Within ML-DFT-r2SCAN, Lu₄AgS₂ (space group Cmcm, #63) is found to have a stiffness matrix element C33 of 144 GPa. LaYNbO₆ (space group P4₂nm, #102) was studied in ML-DFT-r2SCAN, where its interband contribution to ε2 at 5 eV equals 1.38.